Ni3Ta on amorphous ZrO2 with 7 O/nm² between them
functional: ML-r2SCAN
remark: a learned potential made the glass; this method failed a lab check
Φ_m,eff: 4.48 eV

rhombohedral calcium yttrium nitride (Ca₂YN₂) (space group R-3m)
functional: ML-r2SCAN+rVV10
bulk modulus B_0: 58 GPa